Within ML-r2SCAN meta-GGA, Ba9In4N (I4/m, tetragonal) is found to have an elastic constant (C11) of 30 GPa.
Within ML-HSE06 hybrid DFT, Co on the Al site (Co_{Al}) in Al8In3P12Tm (P1, triclinic) (remark: further charges may be stable; 4f levels left out) is found to have a transition level below conduction band (0/-1) of 1.69 eV.
Within ML-r²SCAN with HSE06 band edges, a Ti3Pt contact on Ge(001) (remark: this method failed a lab check) is found to have a hole barrier of 0.18 eV.
BaSnGe3O9 (P-6c2) was studied in ML-r²SCAN shifted to the HSE06 gap, where its birefringence at long wavelengths equals 0.0138.
LaRuIn3 (Pm-3m) was studied in ML-r2SCAN meta-GGA, where its interband ε2 (1.25 eV) equals 22.7.
Within ML-r2SCAN meta-GGA, Y2MnCdSnGeO (P-6m2) is found to have a lowest plasma frequency of 1.13 eV.
Within ML-r2SCAN meta-GGA, Fe5Ir (P4/mmm) is found to have a highest plasma frequency of 5.42 eV.
Within ML-r2SCAN meta-GGA, Ba3GaO15Pd3Sc3 (P-42_1m, tetragonal) is found to have a hole polaron mass of 6.2 m_e.